At 300 K, C8 Hf5 Sn1 Ti2 W2 has an ML-estimated modulus of elasticity of 360 gigapascals.